# ML estimates for known or invented materials (not first-principles results)

antifluorite potassium sulfide
functional: ML-r2SCAN
predicted E_g: 2.8 eV

melt-quenched amorphous 53.8Al₂O₃–31.9PbO–14.3B₂O₃ (mol%)
functional: ML-r2SCAN
remark: a learned potential made the glass
static dielectric constant ε_0: 10

MgSc₂Se₄ (magnesium scandium selenide) in No. 14, neutral point defect Va_Se, Se-rich
functional: ML-r2SCAN
defect formation energy: 3.8 eV

Y₄Zr₂Ge₂Te₃Se₉ in No. 7
functional: ML-r2SCAN+rVV10
predicted E_g: 0.5 eV

AuPtGa₃ in No. 63, neutral point defect Va_Ga, Ga-rich
functional: ML-r2SCAN
defect formation energy: 0.8 eV

LaGa₂ on an InGaP₂(001) substrate
functional: ML-r2SCAN
interface energy: -0.1 J/m²

Sb(0001)/TiAl-terminated Ti₃AlN(111) interface
functional: ML-r2SCAN+rVV10
remark: this method failed a lab check
interface separation energy: 1.8 J/m²

Y₂Ti₃Zn₃As₃P₄ in No. 156
functional: ML-r2SCAN+rVV10
enthalpy of formation: -1.0 eV per atom

BaBi(PO₄)F₂ in No. 14
functional: ML-r2SCAN+U
hole effective mass: 3.0 m_e

Nb5Ga3Zr in P63/mcm
functional: ML-r2SCAN
electrical resistivity at 300 K: 55 uOhm cm

Ag2Cr3TaS8 in P1
functional: ML-evGW0
predicted E_g: 1.2 eV

In₀.₁₂₅Ga₀.₈₇₅As₀.₆₂₅Sb₀.₃₇₅–In₀.₅Al₀.₁₈₇₅Ga₀.₃₁₂₅As heterointerface grown on InP(001)
functional: ML-HSE06+SOC
remark: this method failed a lab check
conduction band offset ΔE_c (positive if lower in the first layer): -0.1 eV

PtZn on a CdTe(001) substrate
functional: ML-r2SCAN
interface energy: 0.9 J/m²

Cs₄AuSn₃ in No. 82
functional: ML-r2SCAN
low-frequency dielectric constant: 13

β-Ga₁.₅In₀.₅O₃–β-Al₀.₅In₀.₂₅Ga₁.₂₅O₃ heterointerface grown on β-Al₀.₅Ga₁.₅O₃(010)
functional: an ML model of a dielectric-dependent hybrid+SOC
remark: this method failed a lab check
conduction band offset ΔE_c (positive if lower in the first layer): 0.8 eV

melt-quenched amorphous Si₇₁Co₁₈Al₁₁
functional: ML-r2SCAN
remark: a learned potential made the glass; the modulus is about 15% above a fully relaxed glass's
modulus of elasticity in tension: 124 GPa